compound & theory & remark & work per unit area to separate the interface into two free surfaces [J m⁻²] \\
\hline
I4/mmm Pt2Si(100) on P4/mmm MnPd(001) & ML-r2SCAN+rVV10 & this method failed a lab check & 3.50 \\
Fdd2 Au2O3(110)/P63/mmc GaSe(0001) interface & ML-r2SCAN+rVV10 & this method failed a lab check & 0.62 \\
Im-3m Fe(100)/Fm-3m RbF(100) interface & ML-r2SCAN+rVV10 & this method failed a lab check & 0.38 \\
Im-3m V(100)/R3m MoS2(0001) interface & ML-r2SCAN+rVV10 & this method failed a lab check & 2.33 \\
Fm-3m NdS(100)/Pm-3m LaZn(111) interface & ML-r2SCAN+rVV10 & this method failed a lab check & 1.35 \\
Pm-3m SrHg(110)/R-3c Al2O3(0001) interface & ML-r2SCAN+rVV10 & this method failed a lab check & 1.86 \\
Cmcm BaPd(010)/Pnma SrLa2O4(001) interface & ML-r2SCAN+rVV10 & this method failed a lab check & 0.65 \\
P21/c NdS2(100)/P42/mnm MnO2(100) interface & ML-r2SCAN+rVV10 & this method failed a lab check & 1.44 \\
R-3m Bi2Se3(0001) on Pm-3m KMnF3(111), fit 2 & ML-r2SCAN+rVV10 & this method failed a lab check & 0.37 \\
F-43m GaAs(110)/P42/mnm MgF2(110) interface & ML-r2SCAN+rVV10 & this method failed a lab check & 0.38 \\
P-6m2 NbN(10-10)/Fm-3m Tl(111) interface & ML-r2SCAN+rVV10 & this method failed a lab check & 1.12 \\
Pa-3 ZnSe2(100) on I41/a HfGeO4(001), fit 2 & ML-r2SCAN+rVV10 & this method failed a lab check & 0.44 \\